Neural-network predictions for real and hypothetical materials (not simulated directly)

Q: What does ML-r²SCAN+U give for MnMgSb<sub>2</sub>O<sub>8</sub> [Cmmm]?
A: The transverse sound speed is 4.3 km/s.

Q: What does ML-r2SCAN give for ordered Ca<sub>0.5</sub>Sr<sub>0.5</sub>Te [P4/mmm]?
A: The transverse sound speed is 2.3 km/s.

Q: What does ML-r²SCAN+rVV10 give for ordered Rb<sub>2</sub>Te<sub>0.8</sub>Se<sub>0.2</sub> [I4/m]?
A: The transverse sound speed is 1.4 km/s.

Task: estimate the ML-r2SCAN result for MoRh<sub>2</sub>Zn<sub>2</sub> [Cmmm].
Answer: transverse sound speed 2.8 km/s